A fitted model's guesses for possibly hypothetical materials (not calculations).

Q: What does ML-r²SCAN on a learned potential's paths give for Ag vacancy diffusion in orthorhombic Ag2Rb2GeO4 in No. 70 (ion charge: 1, path: the easiest)?
A: The migration barrier is 0.81 eV.

Task: estimate the ML-HSE06 on a learned potential's paths result for Se vacancy diffusion in monoclinic In5CrSe2S6 in No. 11 (ion charge: -2, path: the easiest).
Answer: migration barrier 1.63 eV

Q: What does ML-HSE06 on a learned potential's paths give for interstitial O diffusion in orthorhombic SrNiO2 (strontium nickel oxide) in No. 63 (ion charge: -2, path: the easiest)?
A: The migration barrier is 1.40 eV.

Task: estimate the ML-r²SCAN+rVV10 on a learned potential's paths result for Te migration by the vacancy mechanism in NaAsTe2 in C2/c (charge: 2, path: the easiest).
Answer: migration barrier 0.71 eV

Q: What does ML-r²SCAN on a learned potential's paths give for Y migration by the vacancy mechanism in Y3C4 in P4/mnc (path: the easiest)?
A: The migration barrier is 1.64 eV.

Task: estimate the ML-r²SCAN on a learned potential's paths result for Zn migration by the interstitial mechanism in ZnMg3S4 in R3m (charge: 2, path: the easiest).
Answer: migration barrier 0.76 eV

Q: What does ML-r²SCAN on a learned potential's paths give for Sr vacancy diffusion in cubic SrSi4Ag12 in No. 204 (path: the easiest)?
A: The migration barrier is 2.87 eV.

Task: estimate the ML-r²SCAN on a learned potential's paths result for vanadium vacancy diffusion in hexagonal V6Mn5 intermetallic in No. 194 (path: the easiest).
Answer: migration barrier 0.98 eV

Q: What does ML-r²SCAN on a learned potential's paths give for Ru vacancy diffusion in hexagonal MoRu3 intermetallic in No. 187 (path: the easiest)?
A: The migration barrier is 1.77 eV.

Q: What does ML-HSE06 on a learned potential's paths give for Mg vacancy diffusion in hexagonal MgTa4O11 (magnesium tantalum oxide) in No. 182 (ion charge: 2, path: the easiest)?
A: The migration barrier is 1.63 eV.

Q: What does ML-r²SCAN on a learned potential's paths give for interstitial Na diffusion in monoclinic Na2Ho2B2WO10 in No. 14 (ion charge: 1, path: the easiest)?
A: The migration barrier is 0.20 eV.

Task: estimate the ML-HSE06 on a learned potential's paths result for Se vacancy diffusion in tetragonal GeSe3 in No. 115 (path: the easiest).
Answer: migration barrier 0.72 eV

Task: estimate the ML-r²SCAN+rVV10 on a learned potential's paths result for Ca vacancy diffusion in hexagonal Ca5Bi3 intermetallic in No. 193 (path: the easiest).
Answer: migration barrier 0.81 eV

Task: estimate the ML-HSE06 on a learned potential's paths result for Sc vacancy diffusion in orthorhombic Zr2ScO4N in No. 63 (ion charge: 3, path: the easiest).
Answer: migration barrier 2.10 eV

Q: What does ML-HSE06 on a learned potential's paths give for O vacancy diffusion in triclinic ZnSn3RuO9 (zinc tin ruthenium oxide) in No. 2 (ion charge: -2, path: the easiest)?
A: The migration barrier is 1.12 eV.

Q: What does ML-r²SCAN on a learned potential's paths give for Al vacancy diffusion in monoclinic aluminum orthoniobate in No. 12 (ion charge: 3, path: the easiest)?
A: The migration barrier is 1.86 eV.